Estimates for ideal, clean interfaces

When Mo₃Ge(100)/Nb₂₁S₈(100) is calculated with estimated r2SCAN+rVV10, the work of separation per unit area is 3.78 J m-2. We ran estimated r2SCAN+rVV10 on BAs(110)/SiO₂(100) (P4₁2₁2) and found that its work of separation per unit area is 2.27 J m-2. When Pbcn V2C(110) on Pnma Cd2GeAs4(001) is calculated with estimated r2SCAN+rVV10 (remark: this method failed a lab check: work of separation), the work of separation per unit area is 3.4 J m-2. We ran estimated r2SCAN+rVV10 on NiGe(001)/YPtSb(100) (remark: this method failed a lab check: work of separation) and found that its work of separation per unit area is 1.96 J m-2. We ran estimated r2SCAN+rVV10 on YCu₅(0001)/LaAsTe(101) (remark: this method failed a lab check: work of separation) and found that its work of separation per unit area is 1.54 J m-2. We ran estimated r2SCAN+rVV10 on Ca(001) on MgWO₄(1̄11) (wolframite structure) (remark: this method failed a lab check: a work of adhesion's change between two substrates) and found that its interface separation energy is 1.64 J m-2. We ran estimated r2SCAN+rVV10 on WB(112)/Mo(110) and found that its work of separation per unit area is 5.04 J m-2. When Ta(110) on LiF(110) (rock salt structure) is calculated with estimated r2SCAN+rVV10 (remark: this method failed a lab check: a work of adhesion's change between two substrates), the interface separation energy is 0.76 J m-2. We ran estimated r2SCAN+rVV10 on ScAl₃(110)/Cu₂O(110) (remark: this method failed a lab check: work of separation) and found that its work of separation per unit area is 2.91 J m-2. We ran estimated r2SCAN+rVV10 on I4/mcm W5Si3(100) on Im-3m W(100) and found that its work of separation per unit area is 3.87 J m-2. We ran estimated r2SCAN+rVV10 on TaP(103)/Ta₂O₅(110) (remark: this method failed a lab check: work of separation) and found that its work of separation per unit area is 0.92 J m-2. When F-43m AlP(100) on Pm-3m PbTiO3(110) is calculated with estimated r2SCAN+rVV10, the work of separation per unit area is 1.36 J m-2. We ran estimated r2SCAN+rVV10 on ZrGe₂(010)/Mn₂Au(001) and found that its work of separation per unit area is 2.91 J m-2. When rhombohedral LaAlO₃(0001)/La₂O₂Se(0001) is calculated with estimated r2SCAN+rVV10, the work of separation per unit area is 0.93 J m-2. We ran estimated r2SCAN+rVV10 on YbHg(100)/Mo₃Te₄(101̄1) and found that its work of separation per unit area is 2.28 J m-2. We ran estimated r2SCAN+rVV10 on ScB₂(101̄1)/TiGa₃(001) and found that its work of separation per unit area is 2.8 J m-2. When Ag(110)/RbHoS₂(101̄4) is calculated with estimated r2SCAN+rVV10 (remark: this method failed a lab check: work of separation), the work of separation per unit area is 0.96 J m-2. We ran estimated r2SCAN+rVV10 on TbMg(110)/BiAlO₃(112̄0) (remark: this method failed a lab check: work of separation) and found that its work of separation per unit area is 3.68 J m-2. When Ag(001) on Na₂O(111) (antifluorite structure) is calculated with estimated r2SCAN+rVV10 (remark: this method failed a lab check: a work of adhesion's change between two substrates), the interface separation energy is 0.54 J m-2. We ran estimated r2SCAN+rVV10 on Fm-3m TiN(100) on Pm-3m YbPd(110) and found that its work of separation per unit area is 1.5 J m-2. When P63/mmc LiO(10-12) on Fm-3m SrS(100) is calculated with estimated r2SCAN+rVV10, the work of separation per unit area is 0.98 J m-2. We ran estimated r2SCAN+rVV10 on NaI(110)/PdS(110) and found that its work of separation per unit area is 0.42 J m-2. When I4/mmm Pt2Si(100) on Fm-3m NaCl(100) is calculated with estimated r2SCAN+rVV10 (remark: this method failed a lab check: work of separation), the work of separation per unit area is 0.42 J m-2. We ran estimated r2SCAN+rVV10 on Nb(110)/Na(110) and found that its work of separation per unit area is 1.19 J m-2. We ran estimated r2SCAN+rVV10 on BaMoO₃(100)/In(110) and found that its work of separation per unit area is 1.07 J m-2. When Pm-3m HfRu(111) on I4/mmm Ba2ZnN2(101) is calculated with estimated r2SCAN+rVV10 (remark: this method failed a lab check: work of separation), the work of separation per unit area is 1.71 J m-2. When Sr(111) on TaN-terminated TaN(0001) (ε-TaN structure) is calculated with estimated r2SCAN+rVV10 (remark: this method has passed no lab check, and failed one on pairs that react), the interface separation energy is 2.84 J m-2. When WC(112̄0)/InAs(111)A is calculated with estimated r2SCAN+rVV10 (remark: this method failed a lab check: work of separation), the work of separation per unit area is 1.95 J m-2. We ran estimated r2SCAN+rVV10 on BiGaO₃(001)/K₃P(101̄0) and found that its work of separation per unit area is 0.68 J m-2. We ran estimated r2SCAN+rVV10 on P21/m Nb2Se3(10-1) on R-3m HgIn(01-12) and found that its work of separation per unit area is 0.64 J m-2. We ran estimated r2SCAN+rVV10 on Na(110) on HfO₂(001) (tetragonal zirconia structure) (remark: this method failed a lab check: a work of adhesion's change between two substrates) and found that its interface separation energy is 0.76 J m-2. We ran estimated r2SCAN+rVV10 on Immm Nb3B4(001) on R-3m Sb(01-15) and found that its work of separation per unit area is 2.71 J m-2.